Estimated by a model fitted to DFT

At the estimated HSE06 level, La on Zr's site next to interstitial Li in monoclinic ZrO2 (remark: shallow levels aren't counted) shows a 0/-1 thermodynamic level (from VBM) of 5.19 eV. At the ML-predicted HSE06 level, one K atom in an interstitial position with substitutional Cl on the C site as its nearest neighbour in 3C-SiC shows a binding energy associated with Cl_C(+1) + K_i(+1) + e⁻ → Cl_C–K_i(+1) of 0.14 eV. At the ML-predicted HSE06 level, a single N atom replacing O in the first coordination shell of Lu occupying one Si site in α-quartz SiO2 shows a complex binding energy for total charge +2 of 2.68 eV. At the ML-predicted HSE06 level, the Mo_Ga-Be_i complex in wurtzite GaN shows a binding energy of the complex formed via Mo_Ga(0) + Be_i(+2) → Mo_Ga–Be_i(+2) of 0.52 eV. According to ML-predicted HSE06, Li replacing a Hf atom next to Sc replacing a Hf atom in monoclinic HfO2 has a pair binding energy (Li_Hf(+1) + Sc_Hf(0) → Li_Hf–Sc_Hf(+1)) of 0.77 eV.